Machine-learning estimates, not calculations

wurtzite AlN (P63mc), As replacing a N atom next to an extra, interstitial Na atom | ML-estimated HSE06 | complex binding energy, As_N(+2) + Na_i(+1) → As_N–Na_i(+3) -0.64 eV
c-Si, As at a site normally held by Si in the first coordination shell of the Ge_Si substitutional defect | ML-HSE06 | binding energy in the neutral charge state -0.01 eV
alpha-Al2O3, nearest-neighbor pair of C at an Al site and Br replacing an O atom | surrogate HSE06 | binding energy (positive if they attract) (Br_O(+1) + C_Al(0) → Br_O–C_Al(+1)) 1.55 eV
2H-MoS2 (P63/mmc), nearest-neighbor pair of substitutional tellurium on the sulfur sublattice and silicon in place of one molybdenum atom | ML-predicted HSE06 | fixed-charge binding energy (q = -1) 0.32 eV